Machine-learned estimates follow: all values approximate what the named method would give, and none is a calculation or measurement. Some random noise has been added.

ML-HSE06 | a single H interstitial added to a vacancy with three Zn on neighbouring lattice sites in elemental silicon (remark: all defects neutral) | stepwise interstitial binding energy | about 2.6 eV
In this work, the relaxed separation work (lower of the values for leaving the impurity on the film or on the substrate) for the Pd(111)-on-ZrO2(111) (baddeleyite type) interface carrying 8.1 B atoms per square nanometre (remark: this method failed a lab check: a work of adhesion's change between two substrates) at the ML-r²SCAN+rVV10 level is 1.4 J m-2.
The value we adopt for the ML-r²SCAN+rVV10 relaxed interfacial work of separation of Zr-terminated aluminium diboride-structured ZrB2(0001) coated with Al3Sc(111), with Cl at an areal density of 8.9 nm^-2 at the boundary (remark: this method has passed no lab check, and failed one on pairs that react) is 0.57 J m-2.
In the case of Sr on Si's site next to interstitial Li in diamond cubic Si (Fd-3m), the Eb for neutral pair from neutral constituents (energy cost of separating the pair) from ML-HSE06 is 1.7 eV.
This section concerns interstitial Na at the interface that Si(100) forms with RhBi (remark: an idealized interface), whose segregation energy per atom (most stable interface position minus a position inside the semiconductor) in ML-r²SCAN is about -2.3 eV.
For B-terminated CuAl2-structured W2B(001) coated with Tl(0001), with 1.42 ML of Mn at the boundary (remark: this method has passed no lab check, and failed one on pairs that react), the work of separation (relaxed separated slabs minus the joined interface, per unit area, with the impurity on its preferred side) expected from ML-r²SCAN+rVV10 is 2.43 J m-2.
The value we adopt for the ML-r²SCAN relaxed separation work of a layer of TiN(001) on a substrate of fluorite-structured CaF2(110) with 3.6 atoms/nm² of Mn sandwiched between them (remark: not checked against measurements) is 0.7 J m-2.
If you need the binding energy for neutral defects (positive if bound) for Ca on Si's site next to Ni on Si's site in diamond cubic Si (Fd-3m), ML-HSE06 gives about 1.9 eV.
The value we adopt for the ML-HSE06 Eb (energy cost of separating the pair) for neutral defects of cadmium substituting for silicon next to vanadium substituting for silicon in zinc-blende SiGe (ordered alloy) is 1.0 eV.
The ML-HSE06 result for the binding energy E_b (> 0 is attractive) for neutral pair from neutral constituents of Ti_Ge-S_i in Ge is 1.51 eV.
Using ML-r²SCAN, we find that the interface segregation energy (lowest-energy interface site minus semiconductor bulk site) for an interstitial Sc atom at the interface that SiGe(100) forms with Bi (remark: an idealized interface) is about -1.7 eV.
ML-r²SCAN+rVV10 | B-type pentoxide-structured Nb2O5(111) covered first with 6.9e14 atoms/cm² of H and then with Ag(111) (remark: this method failed a lab check: a work of adhesion's change between two substrates) | relaxed interfacial work of separation | 0.8 J m-2
At the ML-HSE06 level, the association energy (positive if bound) for neutral defects for a complex of B incorporated on the Si sublattice and Nb incorporated on the Si sublattice (BSi–NbSi) in zinc-blende Si0.5Ge0.5 (F-43m, an ordered alloy) is 1.20 eV.
When a Hf–Te defect pair (Hfᵢ–Te_C) in cubic diamond (C) is treated with ML-HSE06, the E_bind for neutral defects (positive = bound) is about 0.6 eV.
When In(101) on fluorite-structured CoSi2(110) with an amount of F equivalent to 2/3 ML where the two meet (remark: not checked against measurements) is treated with ML-r²SCAN, the film-substrate work of separation (including relaxation, with the impurity remaining on the surface where it is more stable) is 0.7 J m-2.
With exchange and correlation described by ML-r²SCAN, the best-site segregation energy for C on a host lattice site at the plane of contact between AuSn and Si(110) (remark: an idealized interface) is about -0.68 eV.
We consider the Ru-Nb pair (Ru_Si–Nb_i) in silicon (Si), for which the ML-HSE06 pair binding energy (neutral pair from neutral constituents, > 0 is attractive) is 1.7 eV.
